Surrogate-model predictions

Formula; Space group; Case; Theory; Binding energy (positive if they attract) (B_Hf(0) + Ta_Hf(+1) → B_Hf–Ta_Hf(+1)) [eV]
o-hafnia; Pca21, orthorhombic; Ta–B defect pair (Ta_Hf–B_Hf); estimated HSE06; 0.39